Approximate values from a learned model for materials that may not exist (not first-principles results):

At the ML-r2SCAN meta-GGA level, B<sub>5</sub>CrH<sub>2</sub>O<sub>10</sub> (space group C2) shows a hole Fröhlich coupling constant of 5.2.
According to ML-r2SCAN+rVV10 and r2SCAN, Cd<sub>2</sub>Hg<sub>2</sub>MgTe<sub>6</sub>Zn (space group P-1) has a hole Fröhlich coupling constant of 0.84.
At the ML-r2SCAN meta-GGA level, Li2AgSiP3S (space group Cm) shows a hole Fröhlich coupling constant of 0.56.
According to ML-r2SCAN meta-GGA, Al<sub>2</sub>O<sub>5</sub>Ti (space group Cmc2<sub>1</sub>) has a hole Fröhlich coupling constant of 3.9.